{"compound": "CaMnF6", "space_group": "R-3", "method": "ML-r²SCAN+U", "shear elastic modulus [GPa]": 15}
{"compound": "SrSc2S4", "space_group": "P21/c", "system": "Mn on Sc's site", "method": "ML-r²SCAN with HSE06 band edges", "remark": "further charges may be stable", "(0/-1) defect level above the top of the valence band [eV]": 1.0}
{"compound": "BaVO3", "space_group": "Pm-3m", "system": "(211) surface", "method": "ML-r2SCAN meta-GGA", "work function [eV]": 3.6}
{"compound": "Au3NbTe4", "space_group": "P-43m", "system": "substitutional Hf impurity at the Nb site (Hf_Nb)", "method": "ML-r²SCAN+rVV10 with HSE06 band edges", "remark": "further charges may be stable", "(0/-1) defect level above the top of the valence band [eV]": 0.0}
{"compound": "film of γ-AgI(110) on trigonal CaMg2N2(0001)", "method": "ML-r²SCAN+rVV10 with HSE06 band edges", "valence band offset of AgI with respect to CaMg2N2 [eV]": -1.1}
{"compound": "AsPd2Sn2", "space_group": "P-42m", "method": "ML-rev-vdW-DF2", "predicted band gap [eV]": 0.0}
{"compound": "film of rhombohedral B6As(0001) on tetragonal Ba3SiO5(112), coincidence cell 2", "method": "ML-r²SCAN+rVV10 with HSE06 band edges", "valence band offset of B6As with respect to Ba3SiO5 [eV]": -1.2}
{"compound": "Na2CrF8", "space_group": "C2/m", "method": "ML-r2SCAN meta-GGA", "electron effective mass [m_0]": 12}
{"compound": "CsMn4NCl6", "space_group": "Pm", "method": "ML-r²SCAN+U+rVV10", "formation energy per atom [eV per atom]": -1.5}
{"compound": "CuPtSe3 (010) surface", "space_group": "C2/m", "method": "ML-r²SCAN+rVV10", "work function [eV]": 5.5}
{"compound": "Co3ZnAl2", "space_group": "P4/mmm", "system": "Co migration by the interstitial mechanism, path: the easiest", "method": "ML-r²SCAN on a learned potential's paths", "barrier height for migration [eV]": 0.4}
{"compound": "Cu5AgBe4", "space_group": "P4/m", "method": "ML-r2SCAN meta-GGA", "bulk modulus K [GPa]": 150}